Calculated results with some random noise added

compound & system & functional & remark & binding energy evaluated at the conduction band's bottom [eV] \\
\hline
monoclinic HfO2 & substitutional Ta on the Hf site as a nearest neighbour of Si at a site normally held by Hf & approximate HSE06 & some electrons of Si_Hf–Ta_Hf(-3) may be the host's own; some electrons of Si_Hf(-2) may be the host's own & -0.28 \\